# Predictions of a model fitted to DFT for real and hypothetical materials (not simulated directly)

## CaIn4Pt2Si [Amm2]
ML-r²SCAN results
bulk modulus: 91 GPa

## Pt (001)/rock salt-structured BaO (001) interface
ML-r²SCAN+rVV10 with HSE06 band edges results
n-type barrier height: 1.6 eV

## Ag2CdSiTe4 [I-4], at 300 K
ML-r²SCAN+rVV10 results
κ_L (isotopically pure): 0.7 W/m-K

## Er3Si4Zn4 [C2/m]
ML-r²SCAN results
enthalpy of formation: -0.6 eV/atom

## V3Pd/BAs (001)
ML-r²SCAN results
interfacial energy γ: 0.9 J m⁻²

## amorphous BaO-doped SiO2 (23 mol% BaO)
ML-r²SCAN with HSE06's shift results
remark: a learned potential made the glass; this method failed a lab check
estimated optical gap E_opt from Tauc extrapolation: 6.3 eV

## Hf5Ge3 on Cd2SeTe(001)
ML-r²SCAN with HSE06 band edges results
remark: this method failed a lab check
n-type barrier height: -0.1 eV

## HfSn3O8 [P1], Nb on Sn's site
ML-DD-RSH-CAM results
remark: further charges may be stable
(0/−1) CTL above the VBM: 5.0 eV

## As2K6Se15Sn6Zn3 [P21/c], temperature: 300
ML-r²SCAN+rVV10 results
average LTC at 300 K excluding isotope scattering, from r2SCAN Boltzmann transport calculations: 0.4 W/m-K

## Os/β-Ga2O3 (100)
ML-r²SCAN results
interfacial energy γ: 3.5 J m⁻²

## V (110)/M′-fergusonite-structured YTaO4 (010) interface
ML-r²SCAN+rVV10 with HSE06 band edges results
n-type barrier height: 1.2 eV

## La-doped Pt at 800 K
ML-r²SCAN results
free energy change per solute atom on segregation from the bulk to grain boundaries: -1.4 eV

## Ge4Rh6Zr [P-6m2]
ML-r²SCAN results
enthalpy of formation: -0.7 eV/atom

## Ti3GeO8 [Cmmm]
ML-r²SCAN+U results
G: 126 GPa

## OSeZr [P-3m1]
ML-r²SCAN+D4 results
G: 31 GPa

## amorphous HfO2/Al2O3-doped Ta2O5 (14.8 mol% HfO2 and 6.5 mol% Al2O3)
ML-r²SCAN+rVV10 results
remark: a learned potential made the glass
Young's modulus of elasticity: 95 GPa

## AuAsO4 [C2/c]
ML-r²SCAN results
static dielectric constant ε_0: 5.9

## Ba8Sr4Si3Au3 [I422]
ML-r²SCAN results
plasma frequency: 1.3 eV

## In0.25Al0.75As0.75Sb0.25/In0.75Ga0.25P on GaAs(110)
ML-HSE06 + spin-orbit coupling results
remark: this method failed a lab check
conduction band discontinuity ΔE_c (positive if higher in the second layer): 0.0 eV

## monolayer SnSe2 on ZrSiSe
ML-r²SCAN+rVV10 with HSE06 band edges results
remark: this method failed a lab check
n-type barrier height: 0.2 eV

## Nd3Be2In3H22 [Pc]
ML-r²SCAN results
CBM effective mass: 1.3 m₀

## CaGaNbO7Zn2 [P3m1]
ML-r²SCAN and r²SCAN+rVV10 results
optical permittivity ε_opt: 4.3

## monolayer PdSe2 on a ZrSiTe electrode
ML-r²SCAN+rVV10 with HSE06 band edges results
remark: this method failed a lab check
n-type barrier height: 1.2 eV

## Lu2VO4 [I4/mmm]
ML-GGA-PBEsol results
resistivity ρ at 300 K: 44 μΩ cm

## AsHgP [Pna21]
ML-HSE06 results
estimated bandgap: 1.3 eV

## La2(S3H2Se6)3·6H2O [R32]
ML-r²SCAN+rVV10 results
G: 7 GPa

## Dy2Rh3Si5 [Ibam]
ML-r²SCAN results
plasma frequency: 2.7 eV

## C13H8BrNO3S [P-1]
ML-r²SCAN results
G: 4.8 GPa

## InxAl1−xN (x = 0.375)–AlN heterointerface grown on GaN(10−10)
ML-HSE06 + spin-orbit coupling results
remark: this method failed a lab check
valence band discontinuity ΔE_v (positive if higher in the first layer): 0.6 eV

## GaGeO3 [P-31m]
ML-HSE06 results
optical permittivity ε_opt: 3.5

## Sr3BiN (110) (Pm-3m)/SiO2 (001) (P41212) stack
ML-r²SCAN+rVV10 with HSE06 band edges results
valence band discontinuity ΔE_v (positive if higher in the film): 5.2 eV

## SrSnO3–LaxY1−xScO3 (x = 0.5) heterointerface grown on YScO3(001)
an ML model of a dielectric-dependent hybrid + spin-orbit coupling results
remark: this method failed a lab check
conduction band discontinuity ΔE_c (positive if higher in the second layer): 2.6 eV